Surrogate-model predictions

When Pm-3m ScPt3(100) grown on P4/mmm NbIr(101) is calculated with ML-estimated r²SCAN+rVV10, the work of separation is 4.48 J/m².

We ran ML-estimated r²SCAN+rVV10 on I4/mmm La2BiO2(103) grown on P63/mmc Ti2AlC(0001) and found that its work of separation is 2.62 J/m².

When P63/mcm Ti5Si3(10-10) grown on I-43d Bi4Si3O12(110) is calculated with ML-estimated r²SCAN+rVV10 (remark: this method failed a lab check: work of separation), the work of separation is 3.04 J/m².

We ran ML-estimated r²SCAN+rVV10 on Fm-3m NbN(100) grown on Fm-3m Pd(100) and found that its work of separation is 3.11 J/m².

We ran ML-estimated r²SCAN+rVV10 on I4/mmm BaO2(001) on Pbca ZnAs(010) and found that its work of separation is 0.48 J/m².

We ran ML-estimated r²SCAN+rVV10 on Immm Li2PdO2(011) grown on Ia-3 In2O3(110) and found that its work of separation is 1.51 J/m².

When Be(0001)/HfSi2(101) (C49 type) is calculated with ML-estimated r²SCAN+rVV10 (remark: this method has passed no lab check, and failed one on pairs that react), the work of separation is 2.19 J/m².

When Fd-3m ZnAl2O4(110) grown on Immm Na2PtO2(001) is calculated with ML-estimated r²SCAN+rVV10, the work of separation is 1.49 J/m².

We ran ML-estimated r²SCAN+rVV10 on Fm-3m NbC(100) grown on Fm-3m NaCl(110) (remark: this method failed a lab check: work of separation) and found that its work of separation is 0.41 J/m².

We ran ML-estimated r²SCAN+rVV10 on Fm-3m Pt(111) grown on P21/c MoO2(100) and found that its work of separation is 2.14 J/m².

We ran ML-estimated r²SCAN+rVV10 on P63/mmc BN(0001) on Pbam Ca2SnO4(010) and found that its work of separation is 0.67 J/m².

We ran ML-estimated r²SCAN+rVV10 on P4/mmm FePt(001) on I4/mcm W2B(001) and found that its work of separation is 6.59 J/m².

We ran ML-estimated r²SCAN+rVV10 on RuAl(110) on TiSi2(111) (C49 structure) (remark: this method has passed no lab check, and failed one on pairs that react) and found that its work of separation is 3.76 J/m².

We ran ML-estimated r²SCAN+rVV10 on P63/mmc Ru(10-10) on I41/amd WB(001) and found that its work of separation is 5.25 J/m².

We ran ML-estimated r²SCAN+rVV10 on P63/mmc Os(10-11) on P4/nmm BiOBr(001) (remark: this method failed a lab check: work of separation) and found that its work of separation is 0.57 J/m².

When Pmmn Cu3Ge(100) grown on Pbcn V2C(010) is calculated with ML-estimated r²SCAN+rVV10, the work of separation is 3.53 J/m².

When Cmcm Hf3AlN(001) grown on P63/mmc Pm(0001) is calculated with ML-estimated r²SCAN+rVV10, the work of separation is 2.59 J/m².

When P63/mmc NiSb(10-10) on P63/mmc C(0001) is calculated with ML-estimated r²SCAN+rVV10, the work of separation is 0.32 J/m².

We ran ML-estimated r²SCAN+rVV10 on Pm-3m ScAl3(100) grown on R-3m KNdTe2(10-11) (remark: this method failed a lab check: work of separation) and found that its work of separation is 0.57 J/m².

When I4/mmm TiGa3(001) grown on F-43m CdSe(100) is calculated with ML-estimated r²SCAN+rVV10 (remark: this method failed a lab check: work of separation), the work of separation is 1.65 J/m².

We ran ML-estimated r²SCAN+rVV10 on C2/m CuAl(10-1) grown on Fm-3m NiSi2(110) and found that its work of separation is 2 J/m².

We ran ML-estimated r²SCAN+rVV10 on P63/mmc ZrNi3(10-10) grown on P63/mmc Cr2AlC(0001) and found that its work of separation is 5.02 J/m².

When Fd-3m TiW(110) [bcc (110)] on I-42d AgInTe2(110) is calculated with ML-estimated r²SCAN+rVV10 (remark: this method failed a lab check: work of separation), the work of separation is 2.3 J/m².

We ran ML-estimated r²SCAN+rVV10 on Fm-3m ZrB12(111) grown on P212121 GeF2(101) (remark: this method failed a lab check: work of separation) and found that its work of separation is 1.13 J/m².

When Cmcm ZrTe5(021) grown on P63/mmc Ti(0001) is calculated with ML-estimated r²SCAN+rVV10, the work of separation is 2.54 J/m².

When P213 CoSi(100) grown on P3121 Te(10-10) is calculated with ML-estimated r²SCAN+rVV10 (remark: this method failed a lab check: work of separation), the work of separation is 1.32 J/m².

We ran ML-estimated r²SCAN+rVV10 on Pnma Co2Si(101) grown on Pnma Ni2Si(101) and found that its work of separation is 5.56 J/m².

We ran ML-estimated r²SCAN+rVV10 on I4/mcm Hf2Si(001) grown on Pm-3m NbRh3(111) and found that its work of separation is 4.92 J/m².

When Fm-3m Co2FeAl(110) grown on I4/mmm VNi3(101) is calculated with ML-estimated r²SCAN+rVV10, the work of separation is 4.85 J/m².

When Pm-3m VTc(110) grown on P213 ZrOS(110) is calculated with ML-estimated r²SCAN+rVV10 (remark: this method failed a lab check: work of separation), the work of separation is 2.26 J/m².

We ran ML-estimated r²SCAN+rVV10 on Im-3m Na(110) grown on R3m MoS2(0001) (remark: this method failed a lab check: work of separation) and found that its work of separation is 0.85 J/m².

When Pm-3m LiTl(110) grown on Fm-3m Ar(111) is calculated with ML-estimated r²SCAN+rVV10 (remark: this method failed a lab check: work of separation), the work of separation is 0.13 J/m².